{"formula": "orthorhombic La₂GeS₄", "sg": "Pnma", "case": "(100) slab, from the bulk band edges", "xc": "ML-hybrid DFT (HSE06)", "VBM depth below vacuum [eV]": 5.7}
{"formula": "rhombohedral Dy₂S₃", "sg": "R3̄c", "case": "(101̄4) slab, from the bulk band edges", "xc": "ML-hybrid DFT (HSE06)", "remark": "4f levels left out", "VBM depth below vacuum [eV]": 6.6}
{"formula": "NaGdTe2", "sg": "R-3m", "case": "(01-15) surface, from the bulk band edges", "xc": "ML-r²SCAN+rVV10", "VBM depth below vacuum [eV]": 5.0}
{"formula": "trigonal Al₂CoO₄", "sg": "P3m1", "case": "(112̄0) slab, from the bulk band edges", "xc": "ML-hybrid DFT (HSE06)", "VBM depth below vacuum [eV]": 6.2}